* V2Sr4O9 (space group P21): ML-r2SCAN absolute hydrostatic piezoelectric constant dh 2.29 pC/N